Learned estimates of DFT results for known or invented materials (not first-principles results).

* orthorhombic Al₃V₅Hg₆O₁₉ (#44): ML-HSE electronic permittivity 4.93
* MgSrZnP2 (Cmc21): ML-HSE electronic permittivity 8.1